| crystal | theory | result |
|---|---|---|
| K$_2$Se (110) (Fm$\bar{3}$m)/PbS (100) (Fm$\bar{3}$m) | ML-r²SCAN+rVV10 with HSE06 band edges | conduction band discontinuity ΔE$_c$ (positive if higher in K$_2$Se) 1.31 eV |
| F-43m AlAs(110) on P63/mmc MoTe2(0001) | ML-r²SCAN+rVV10 with HSE06 band edges | conduction band discontinuity ΔE$_c$ (positive if higher in AlAs) 0.22 eV |